the Mg0.1875Zn0.8125Se/In0.625Al0.1875Ga0.1875As interface, pseudomorphic on In0.55Ga0.45As(110) was studied in ML-HSE06+SOC (remark: this method failed a lab check), where its VBO (Zn0.8125Mg0.1875Se relative to In0.625Al0.1875Ga0.1875As) equals -0.96 eV.